Surrogate-model predictions for real and hypothetical materials (not simulated directly)

Calculations on Fe3Pt3CuGe2 (P-62m) with ML-r2SCAN yield a plasma energy of 3.8 eV.
With ML-r2SCAN, we obtain for CrMoNi6 (P4/mmm) a formation enthalpy of 0.0 eV per atom.
With ML-r2SCAN with HSE06 band edges, we obtain for a Nb atom occupying a Hf lattice site in t-hafnia (in the growth that favours it most) (remark: further charges may be stable) a formation energy (E_F = E_g/2) of 0.4 eV.
Calculations on TiTaTe4 (2L) with ML-r2SCAN+rVV10 (remark: this method failed a lab check) yield a work of adhesion of 0.36 J/m2.